Surrogate-model predictions

| Formula | Method | Remark | Result |
|---|---|---|---|
| MoN(10−11)/Al(001) interface | ML-predicted r²SCAN+rVV10 | this method has passed no lab check, and failed one on pairs that react | ideal work of separation (W_sep) 3.07 J/m² |
| YP(100)/TaSi2(0001) | ML-predicted r²SCAN+rVV10 | - | separation work 2.26 J/m² |
| Y2BiO2(001)/NaHF2(01-12) | ML-predicted r²SCAN+rVV10 | this method failed a lab check: work of separation | separation work 1.23 J/m² |
| I-42d CaGeN2(001) on Fd-3m Ge(110) | ML-predicted r²SCAN+rVV10 | - | separation work 1.75 J/m² |
| In(101)/LaVO4(010) | ML-predicted r²SCAN+rVV10 | this method failed a lab check: work of separation | separation work 0.42 J/m² |
| R-3m KErS2(10-14) on Fm-3m SrF2(110) | ML-predicted r²SCAN+rVV10 | - | separation work 0.78 J/m² |
| Co2MnSi(110)/Bi(0001) | ML-predicted r²SCAN+rVV10 | - | separation work 1.3 J/m² |
| R-3m Ti5Al2C3(0001) on F-43m GaAs(111)B | ML-predicted r²SCAN+rVV10 | this method failed a lab check: work of separation | separation work 3.65 J/m² |
| Sc3InN(110)/Cs(110) | ML-predicted r²SCAN+rVV10 | - | separation work 0.49 J/m² |
| NiSb(10-10)/Pd3Te2(010) | ML-predicted r²SCAN+rVV10 | - | separation work 1.47 J/m² |
| CrB4(001)/Ir(111) | ML-predicted r²SCAN+rVV10 | - | separation work 5.13 J/m² |
| LaRh2(110)/Pb2O3(100) | ML-predicted r²SCAN+rVV10 | this method failed a lab check: work of separation | separation work 2.42 J/m² |
| Pt(001) on CoSi2(111) (fluorite structure) | ML-predicted r²SCAN+rVV10 | this method has passed no lab check, and failed one on pairs that react | ideal work of separation (W_sep) 4.58 J/m² |
| ZrSi2(001)/Gd2BiO2(101) | ML-predicted r²SCAN+rVV10 | - | separation work 1.37 J/m² |
| WTe2(001)/Lu2SiO5(20-1) | ML-predicted r²SCAN+rVV10 | this method failed a lab check: work of separation | separation work 0.4 J/m² |
| HfSi(110)/NbAs(103) | ML-predicted r²SCAN+rVV10 | - | separation work 2.31 J/m² |